Machine-learning estimates, not calculations

| Compound | Theory | Remark | Interface separation energy [J m⁻²] |
|---|---|---|---|
| film of orthorhombic AuSn4(001) on rhombohedral NaYS2(0001) | ML-r2SCAN+rVV10 | this method failed a lab check: work of separation | 0.4 |